Estimates, from a fitted model

For each compound: ML-estimated formation enthalpy [eV per atom]; ML-estimated rigidity [GPa]; ML-estimated thermal conductivity κ [W m⁻¹ K⁻¹]; ML-estimated bulk modulus [GPa]
LiGe<sub>5</sub>: -0.07 36.3 13.6 58
GaCe<sub>3</sub>: -0.39 20.9 4.38 36.9
Tl<sub>4</sub>Na<sub>15</sub>: -0.09 4.70 24.2 12.0
KRb2NdCl6: -2.42 8.3 0.85 16.9
PtK<sub>2</sub>I<sub>4</sub>: -1.06 5.9 0.72 11.0
Ni3Te4: -0.25 29.3 18.6 67
Si<sub>4</sub>Ni<sub>13</sub>: -0.44 98 7.4 209
CeH2N2: -0.93 36.8 8.7 64
PdNaI<sub>2</sub>Cl: -0.85 5.8 0.85 16.0
Fe<sub>3</sub>YN<sub>4</sub>: -0.62 73 13.4 156
K<sub>2</sub>SiCl<sub>6</sub> [Fm-3m, No. 225]: -1.82 7.3 0.95 14.5
Pt3P: -0.37 48.4 11.3 227
CsF2: -2.02 6.2 0.94 19.1
Mn<sub>2</sub>Ge: -0.18 51 7.0 82
YMg0.1Co0.9O2.968: -2.70 92 4.11 194
BrGaO: -1.71 18.5 4.62 28.9